- NiHf3Se6 (No. 148): ML-DFT-r2SCAN phonon free energy Fph(298 K) -36 meV/atom
- Pd21Ge8 (No. 88): ML-DFT-r2SCAN phonon free energy Fph(298 K) -38 meV/atom